Learned estimates of DFT results for real and hypothetical materials

a largely disordered Au$_3$Cr/amorphous ZrO$_2$ stack was studied in ML-DFT-r2SCAN (remark: a learned potential made the glass), where its work per unit area to separate the interface without relaxation equals 1.36 J/m^2.
Within ML-DFT-r2SCAN, a Hf$_3$Mg/amorphous Al$_2$O$_3$ stack (remark: a learned potential made the glass) is found to have a work per unit area to separate the interface without relaxation of 2.55 J/m^2.